Estimates for ideal, clean interfaces

We ran surrogate r²SCAN+rVV10 on P21/c Co2Al9(101) on P63/mmc Pr(0001) and found that its work of separation is 2.79 J/m².